Estimates, from a fitted model

Columns: ML-estimated band gap [eV]; ML-estimated enthalpy of formation [eV/atom]; ML-estimated heat conductivity [W m⁻¹ K⁻¹]
Mn0.2Zn0.8SiN2: 3.93 -1.01 10.5
Cd0.84Hg0.16Se: 1.09 -0.64 1.64
Sr0.02Pb0.98Se (Fm-3m): 0.26 -0.53 1.63
LiTl2.88Ag0.12TiSe4: 1.48 -0.80 0.401
Cu0.42Bi1.92Sb0.08Se3 (R-3m): 0.64 -0.32 0.67
Ba0.8Ca0.2Zn2As2: 0.48 -0.76 1.59
AgIn0.95Ga0.05Se2: 1.31 -0.47 0.84
Cu0.14Ag0.86I (F-43m): 2.75 -0.33 0.242
BaCdGeS4: 3.31 -1.20 1.09
Fe0.9Ge0.1Se (Pnma): 0.77 -0.38 2.26
Nd3BMoO9 (P63): 3.33 -3.18 1.51
Cs2HfBr2Cl4: 4.71 -2.22 0.58
Mg3CaGa8O16: 5.12 -2.56 5.9
Ho0.96Sm0.04CrO3 (Pnma): 3.26 -3.23 3.78
GaAs0.73Sb0.27: 0.91 -0.34 11.9
Tb0.08K3Gd0.92As2S8: 2.28 -1.06 1.02